crystal  space group  functional  predicted band gap Eg [eV]
Zr5Si3B  P63/mcm, hexagonal  ML-DFT (r2SCAN)  0.0